Note: every value here is a machine-learned estimate of the named method's result; none was calculated or measured. Some random noise has been added.

Our ML-predicted r2SCAN estimate of the impurity-modified work of separation for bixbyite-structured In2O3(110) covered first with 6.9 atoms/nm² of silicon and then with Pd(001) (remark: not checked against measurements) is 2.14 J/m².
The value we adopt for the ML-predicted r2SCAN segregation energy (final minus initial energy as the dopant leaves the semiconductor interior for the best interface site) of substitutional tin placed at the PdSi-on-SiGe(110) interface (remark: an idealized interface) is about -0.5 eV.
The predicted work of adhesion (energy per area to part the interface into relaxed surfaces, leaving the impurity where the energy is lower) for the Sb(0001)/B-terminated ScB2(11-21) junction incorporating 1.9 nitrogen atoms per square nanometre (remark: this method has passed no lab check, and failed one on pairs that react), using ML-predicted r2SCAN+rVV10, is 1.06 J/m².
System: a vacancy of O next to interstitial Mo in HfO2 (Pca21); functional: ML-predicted HSE06; binding energy of the complex (positive means attraction) for neutral defects: 2.0 eV.
If ML-predicted HSE06 is used for the S_i defect trapped by a cluster of three Ga substituted next to a vacancy in diamond cubic silicon (Fd-3m), the resulting attachment energy (one extra neutral interstitial joining a neutral cluster, positive if bound) is 5.95 eV.
[ML-predicted r2SCAN] The dopant segregation energy (positive if the dopant prefers the semiconductor interior to every interface site) for selenium on the Si sublattice at the junction of ZrGe and SiGe(110) (remark: an idealized interface) is -2.2 eV.
For the complex formed by an oxygen substitutional and an iron substitutional in germanium, ML-predicted HSE06 gives the E$_b$ for neutral pair from neutral constituents (isolated defects minus complex) as about 1.3 eV.
As for Cu(111) deposited over nitrogen at a dose of 3.2e14 cm^-2 on TiN(110) (remark: this method has passed no lab check, and failed one on pairs that react), the relaxed separation work with ML-predicted r2SCAN+rVV10 comes out at about 2.5 J/m².
The short answer is that the ML-predicted HSE06 complex binding energy (positive = bound) for neutral defects for interstitial O next to interstitial W in theta-Al2O3 (C2/m) is 5.21 eV.
The work of separation after relaxation for an interface holding magnesium at an areal density of 8.2 nm^-2 between W(110) and B-terminated HfB2(0001) (remark: this method has passed no lab check, and failed one on pairs that react), according to ML-predicted r2SCAN+rVV10, is 2.75 J/m².
For reference, the ML-predicted r2SCAN segregation energy per atom (most stable interface position minus a position inside the semiconductor) for an extra molybdenum atom between lattice sites at the junction of TiSi (FeB type) and SiGe(001) (remark: an idealized interface) is -2.4 eV.
Method: ML-predicted HSE06; property: complex binding energy (neutral pair from neutral constituents, energy released on pairing); structure: fluorine at an interstitial site complexed with sodium at an interstitial site in zinc-blende Si0.5Ge0.5 (atomically ordered alloy); value: 1.2 eV.
The ML-predicted r2SCAN number for the best-site segregation energy of an interface between TiAl2 and Ge(001) containing the carbon-on-Ge substitution (remark: an idealized interface) is -1.7 eV.
With the ML-predicted r2SCAN functional, the bulk-to-interface transfer energy (dopant energy at the best interface site minus that in the semiconductor) for PdCu on Ge(001) with substitutional nitrogen at the interface (remark: an idealized interface) works out to about -1.9 eV.
The ML-predicted HSE06 E_bind for neutral pair from neutral constituents (energy cost of separating the pair) for Sr(Si)–Pt(Si) in zinc-blende SiGe (ordered arrangement of the alloy atoms) is 1.02 eV.
ML-predicted r2SCAN segregation energy (negative when the best interface site is more stable than a site inside the semiconductor) for an interface between PtGe2 and Si(001) containing the Co_i defect (remark: an idealized interface): -1.5 eV.
